Compound & Space group & System & Functional & Electron effective mass [m_0] \\
\hline
La$_6$N$_3$S$_4$Br & Pnma, #62 & - & ML-DFT-r2SCAN & 1.38 \\
CdZn$_2$F$_6$·6H$_2$O & P$\bar{1}$, #2 & - & ML-r2SCAN+rVV10 & 0.52 \\
Rh$_2$K$_2$GeSe$_6$ & C2/m, #12 & - & ML-DFT-r2SCAN & 0.95 \\
K₂ZnV₂O₇ & P-42m, no. 111 & - & ML-r2SCAN+U & 11.5 \\
Cs₂ZnTe₂ & Ibam, no. 72 & - & ML-DFT-r2SCAN & 0.77 \\
Be$_2$LiBS$_4$ & Pna2$_1$, #33 & - & ML-DFT-r2SCAN & 0.59 \\
NaN2F2 & P-3m1 & - & ML-r2SCAN+rVV10 & 6.0 \\
Li$_2$B$_{12}$I$_{12}$ & R$\bar{3}$, #148 & - & ML-r2SCAN+rVV10 & 0.95 \\
C$_{11}$H$_8$N$_2$OPbAs & P$\bar{1}$, #2 & - & ML-r2SCAN+rVV10 & 3.6 \\
V2H5N5 & P31 & - & ML-r2SCAN+rVV10 & 2.70 \\
Li2Ag2BaF6 & C2/m & - & ML-DFT-r2SCAN & 0.69 \\
Pt$_2$Bi$_{10}$Hf$_3$Sr$_2$Ba$_3$O$_{30}$ & R3, #146 & - & ML-DFT-r2SCAN & 1.23 \\
Li18As3I3Br4F2 & P-1 & - & ML-DFT-r2SCAN & 0.43 \\
Rh$_2$ZrO$_5$ & Pnma, #62 & - & ML-DFT-r2SCAN & 1.52 \\
LiNbO$_3$ (lithium niobate) & P2$_1$/c, #14 & - & ML-DFT-r2SCAN & 4.0 \\
LaK$_3$Te$_2$O$_9$ & P6$_3$/mmc, #194 & - & ML-DFT-r2SCAN & 0.59 \\
In$_{26}$Cd$_3$Li$_6$Cs$_{12}$As$_{26}$ & P2$_1$, #4 & - & ML-r2SCAN+rVV10 & 0.231 \\
SrGeP$_2$O$_8$ & C2/m, #12 & - & ML-DFT-r2SCAN & 0.61 \\
ordered KBr$_{0.25}$Cl$_{0.75}$ & Cmmm, #65 & - & ML-r2SCAN+rVV10 & 0.44 \\
Sn$_3$HfSr$_{24}$O$_{32}$ & Pm$\bar{3}$m, #221 & - & ML-DFT-r2SCAN & 0.44 \\
ZnCd2Hg3Se6 & P21/c & - & ML-r2SCAN+rVV10 & 0.077 \\
NbVIn2O8 & P-4m2 & - & ML-DFT-r2SCAN & 2.20 \\
Cs7KPt4Se8 & Immm & - & ML-r2SCAN+rVV10 & 1.67 \\
ordered BaSn$_{1.5}$Si$_{0.5}$O$_5$ & P2$_1$, #4 & carriers: electrons & ML-HSE06 with spin-orbit coupling where it matters, over all directions & 0.40 \\